NiSi3 on amorphous ZrO2 by ML-r2SCAN (remark: a learned potential made the glass; this method failed a lab check) => effective work function (EWF) 3.88 eV
AuBe gate electrode on a-ZrO<sub>2</sub>, with 2 O/nm² at the interface by ML-r2SCAN (remark: a learned potential made the glass; this method failed a lab check) => effective work function (EWF) 3.98 eV
Mg3Ba on amorphous HfO2 with 7 O/nm² between them by ML-r2SCAN (remark: a learned potential made the glass; this method failed a lab check) => effective work function (EWF) 3.31 eV
crystalline ScZr on amorphous SiO2 by ML-r2SCAN (remark: a learned potential made the glass; this method failed a lab check) => effective work function (EWF) 3.40 eV